Estimates, from a fitted model

Columns: ML-estimated Debye temperature [K]; ML-estimated average atomic volume [Å³ per atom]; ML-estimated compression modulus [GPa]
CeSn: 210 30.5 58
B<sub>0.83</sub>Mo<sub>5</sub>P<sub>2.17</sub>: 490 13.30 276
Zr<sub>10</sub>Se<sub>19</sub>: 220 25.0 35.6
Gd<sub>2</sub>Mn<sub>3</sub>Ni<sub>9</sub>As<sub>7</sub>: 310 14.50 124
Cs<sub>5</sub>Li<sub>3</sub>Re<sub>2</sub>O<sub>11</sub>: 200 17.84 35.3
TaTe0.19Se1.81: 190 22.4 49.8
HoGa<sub>2.7</sub>In<sub>0.3</sub>Pd (Cmcm, no. 63): 280 18.14 98
Ta<sub>0.8</sub>Zr<sub>0.2</sub>: 230 19.13 167
AuBi2Al: 120 26.0 59
Co<sub>0.9</sub>Hf<sub>1.1</sub>CrGa (F-43m, no. 216): 350 14.88 151
CaBiPt: 190 23.9 82
Hf<sub>0.3</sub>Nb<sub>0.7</sub> (Im-3m, no. 229): 200 19.37 142
Mo3As7: 410 17.06 153
Mn0.78Rh1.22: 400 13.97 176
ZnTe<sub>3</sub> (Pnma, no. 62): 190 30.9 27.4
HoB: 350 16.75 96
Ba<sub>3</sub>Ge<sub>6</sub>Pt<sub>4</sub>: 250 21.8 88
PtAu (P4/nmm, no. 129): 210 15.88 223
Hf2Pt3B: 270 15.18 240
Mn<sub>2</sub>Co (Fd-3m, no. 227): 440 12.16 132
LaZn<sub>2.2</sub>Si<sub>0.24</sub>Ge<sub>1.76</sub>: 330 19.68 80
LaGa<sub>0.48</sub>Ge<sub>1.52</sub>: 280 23.5 72
LiPd2Ga: 280 13.51 126
V<sub>0.47</sub>Nb<sub>0.53</sub>: 300 16.14 155
KMgN: 440 16.91 55
LaFePO0.95F0.05: 360 16.80 98
Tb<sub>5</sub>AgO<sub>8</sub> (I-43d, no. 220): 380 14.28 146
La<sub>2.94</sub>Y<sub>0.06</sub>Ni<sub>1.89</sub>Sn<sub>7</sub>: 250 24.7 76
V3Ge2: 480 14.14 151
B<sub>6</sub>EuFe<sub>12</sub> (R-3m, no. 166): 530 10.39 194
Zn<sub>0.81</sub>Mg<sub>0.19</sub>S: 340 20.3 73
V<sub>2</sub>AuC: 370 12.32 210